ML-HSE06 gives Gd6YC4 (Cmcm) a predicted energy gap of 0.0 eV.